Q: What does ML-r²SCAN give for Y3In3Ni3Pd2 [R-3m]?
A: The estimated energy gap is 0.00 eV.